Estimated by a model fitted to DFT

ML-r²SCAN+rVV10 predicts that Cu2WS4 (001) deposited on Ba2ZrS4 (001) has a W_sep of 0.28 J/m^2.

ML-r²SCAN+rVV10 gives hexagonal YSi2 (11-20) deposited on Cr (110) a W_sep of 2.95 J/m^2.

ML-r²SCAN+rVV10 gives Ag3Sn (001) deposited on Sm2O2S (01-11) (remark: this method failed a lab check: work of separation) a W_sep of 0.66 J/m^2.

ML-r²SCAN+rVV10 gives R-3m CaCN2(01-12) on Fm-3m LiBr(100) a W_sep of 0.41 J/m^2.